# Learned estimates of DFT results (not first-principles results)

Task: estimate the ML-r2SCAN+rVV10 with HSE06 band edges result for the PbS(100)/GeAsSe(001) heterojunction.
Answer: valence band offset of the film with respect to the substrate 1.63 eV

Q: What does ML-r2SCAN+rVV10 with HSE06 band edges give for a Se vacancy (V_Se) in Zn4Se3Te [P-1] (in the growth that favours it most) (remark: further charges may be stable)?
A: The midgap formation energy is 2.09 eV.

Q: What does ML-HSE06 hybrid DFT give for an O-for-P substitution (O_P) in Mg6Sb3P [Ia-3] (remark: further charges may be stable)?
A: The (+/0) CTL above the VBM is 1.31 eV.

Q: What does ML-r2SCAN meta-GGA give for SrGeN2 [Pna2_1]?
A: The static dielectric constant ε0 is 13.6.